Estimated by a model fitted to DFT

4H-SiC, S$_{C}$–Co$_{i}$
functional: ML-HSE06
remark: shallow levels aren't counted
trap level E$_t$ − E$_v$ (+/0): 2.84 eV